PrEuTiO4 (P4/nmm, no. 129) / ML-r2SCAN+U (remark: without LO-TO splitting) / highest-frequency Γ mode without LO–TO splitting 704 1/cm
Y3TiO6 (R-3, no. 148) / ML-r2SCAN+U (remark: without LO-TO splitting) / highest-frequency Γ mode without LO–TO splitting 640 1/cm
CaSeO4 (calcium selenate) (Cmcm, no. 63) / ML-r2SCAN (remark: without LO-TO splitting) / highest-frequency Γ mode without LO–TO splitting 941 1/cm
Na15Mn3Se4S8 (Pnna, no. 52) / ML-r2SCAN (remark: without LO-TO splitting) / highest-frequency Γ mode without LO–TO splitting 352 1/cm
C10H10BrNO3S (P-1) / ML-r2SCANh (remark: without LO-TO splitting) / highest-frequency Γ mode without LO–TO splitting 3200 1/cm
TiSeO (Pca21) / ML-r2SCAN (remark: without LO-TO splitting) / highest-frequency Γ mode without LO–TO splitting 577 1/cm
BaCaMn4Al2O12 (P1) / ML-r2SCAN+U (remark: without LO-TO splitting) / highest-frequency Γ mode without LO–TO splitting 770 1/cm
C14H15NO (Pc) / ML-r2SCAN+rVV10 (remark: without LO-TO splitting) / highest-frequency Γ mode without LO–TO splitting 3217 1/cm
Ti2P4TeSe11 (P1, no. 1) / ML-r2SCAN+rVV10 (remark: without LO-TO splitting) / highest-frequency Γ mode without LO–TO splitting 518 1/cm
TiSb2O7 (P-1, no. 2) / ML-r2SCAN (remark: without LO-TO splitting) / highest-frequency Γ mode without LO–TO splitting 860 1/cm
CaDy2O4 (Pnma, no. 62) / ML-r2SCAN (remark: without LO-TO splitting) / highest-frequency Γ mode without LO–TO splitting 645 1/cm
Fr4Na4MgCd3S8 (P2_1/m, no. 11) / ML-r2SCAN+rVV10 (remark: without LO-TO splitting) / highest-frequency Γ mode without LO–TO splitting 352 1/cm
GaCrF6 (P-1, no. 2) / ML-r2SCAN+U (remark: without LO-TO splitting) / highest-frequency Γ mode without LO–TO splitting 644 1/cm
WMoO6 (R3m) / ML-r2SCAN (remark: without LO-TO splitting) / highest-frequency Γ mode without LO–TO splitting 1057 1/cm
Sr3SnF10 (Cmcm, no. 63) / ML-r2SCAN (remark: without LO-TO splitting) / highest-frequency Γ mode without LO–TO splitting 573 1/cm
NaTa4VSn5O18 (Pnma, no. 62) / ML-r2SCAN+U (remark: without LO-TO splitting) / highest-frequency Γ mode without LO–TO splitting 910 1/cm
AgZnAsS4 (I-4, no. 82) / ML-r2SCAN (remark: without LO-TO splitting) / highest-frequency Γ mode without LO–TO splitting 391 1/cm
6H-perovskite Ba3MgSb2O9 / ML-r2SCAN (remark: without LO-TO splitting) / highest-frequency Γ mode without LO–TO splitting 763 1/cm
KAgCO3 (potassium silver carbonate) (Ibca, no. 73) / ML-PBE0 (remark: without LO-TO splitting) / highest-frequency Γ mode without LO–TO splitting 1532 1/cm
NaScSO (P21) / ML-r2SCAN+rVV10 (remark: without LO-TO splitting) / highest-frequency Γ mode without LO–TO splitting 578 1/cm
Sr2P3 (Pnna) / ML-r2SCAN (remark: without LO-TO splitting) / highest-frequency Γ mode without LO–TO splitting 430 1/cm
YZr3O3N3 (I2_13, no. 199) / ML-r2SCAN (remark: without LO-TO splitting) / highest-frequency Γ mode without LO–TO splitting 733 1/cm
Tl6TeO12 (R-3) / ML-r2SCAN (remark: without LO-TO splitting) / highest-frequency Γ mode without LO–TO splitting 683 1/cm
Gd(SeO3)F (P-1, no. 2) / ML-r2SCAN (remark: without LO-TO splitting) / highest-frequency Γ mode without LO–TO splitting 866 1/cm
Mo6ReO12 (R-3, no. 148) / ML-r2SCAN (remark: without LO-TO splitting) / highest-frequency Γ mode without LO–TO splitting 778 1/cm
CaLa2ZrO6 (R-3, no. 148) / ML-HSE06 (remark: without LO-TO splitting) / highest-frequency Γ mode without LO–TO splitting 676 1/cm
Cd2Te3I4 (P-3m1, no. 164) / ML-r2SCAN (remark: without LO-TO splitting) / highest-frequency Γ mode without LO–TO splitting 174 1/cm
Ba2SrSnHgSbTe4 (R3m, no. 160) / ML-r2SCAN+rVV10 (remark: without LO-TO splitting) / highest-frequency Γ mode without LO–TO splitting 156 1/cm
Al4Ni4P2Pd5Rh5 (P4/mmm, no. 123) / ML-r2SCAN (remark: without LO-TO splitting) / highest-frequency Γ mode without LO–TO splitting 383 1/cm
C10H10Br2N6O2Zn (P21/m) / ML-r2SCAN (remark: without LO-TO splitting) / highest-frequency Γ mode without LO–TO splitting 3478 1/cm
Ra3Mo2O9 (R-3c) / ML-r2SCAN+U (remark: without LO-TO splitting) / highest-frequency Γ mode without LO–TO splitting 839 1/cm
Cd3Cu4Si5Ag6S18 (I-42m) / ML-r2SCAN (remark: without LO-TO splitting) / highest-frequency Γ mode without LO–TO splitting 541 1/cm